According to ML-HSE06+SOC, In0.0625Al0.9375As/AlAs0.875Sb0.125 on InP(001) (remark: this method failed a lab check) has a hole barrier from the first layer into the second of -0.12 eV.
At the ML-HSE06+SOC level, the junction between Si1−xGex (x = 0.46875) and Si1−xGex (x = 0.28125), pseudomorphic on GaAs(110) (remark: this method failed a lab check) shows a hole barrier from the first layer into the second of 0.11 eV.
According to ML-HSE06+SOC, the junction between Ge and Si1−xGex (x = 0.875), pseudomorphic on Si0.375Ge0.625(001) (remark: this method failed a lab check) has a hole barrier from the first layer into the second of 0.13 eV.
According to ML-HSE06+SOC, the junction between InP and Al0.875Ga0.125As0.4375Sb0.5625, pseudomorphic on InP(001) (remark: this method failed a lab check) has a hole barrier from the first layer into the second of -0.56 eV.
According to ML-HSE06+SOC, the junction between HgxCd1−xS (x = 0.0625) and GaAs1−xPx (x = 0.875), pseudomorphic on Al0.5Ga0.5As0.25Sb0.75(001) (remark: this method failed a lab check) has a hole barrier from the first layer into the second of -1.21 eV.
According to ML-HSE06+SOC, the junction between In0.125Ga0.875As0.625Sb0.375 and In0.6875Al0.125Ga0.1875As0.1875P0.8125, pseudomorphic on GaAs0.75Sb0.25(110) (remark: this method failed a lab check) has a hole barrier from the first layer into the second of 0.87 eV.
According to ML-HSE06+SOC, GaSb/In0.5625Al0.4375As on AlAs0.1875Sb0.8125(110) (remark: this method failed a lab check) has a hole barrier from the first layer into the second of 0.80 eV.
According to ML-HSE06+SOC, the junction between AlxGa1−xAs (x = 0.375) and InxAl1−xP (x = 0.5), pseudomorphic on GaAs(001) (remark: this method failed a lab check) has a hole barrier from the first layer into the second of 0.57 eV.